Compound	Functional	Mass density (ρ) [g/cm3]
a-Si0.72Al0.18Sc0.1O1.196N0.442	an ML model of a learned potential	2.69
a-Ge9Sb10Te11Se70	an ML model of a learned potential	4.59
amorphous 98.5SiO2·1.5La2O3	an ML model of a learned potential	2.30
amorphous 81SiO2·10.7Al2O3·8.3Y2O3	an ML model of a learned potential	2.68
amorphous 36.1La2O3·47.6SiO2·16.3TiO2	an ML model of a learned potential	4.85
a-Ga53Ge16Si9Se22	an ML model of a learned potential	4.66
amorphous Si87Sr13 oxide	an ML model of a learned potential	2.50
a-As23Se30S47	an ML model of a learned potential	3.21